Typical ML-estimated band gap of RbMnCdSe₃: 1.72 electronvolts
Typical ML-estimated band gap of Cu₂TeS₃: 1.00 electronvolts
Typical ML-estimated band gap of B₃ClO₄: 8.40 electronvolts
Typical ML-estimated band gap of BGaP₂: 2.31 electronvolts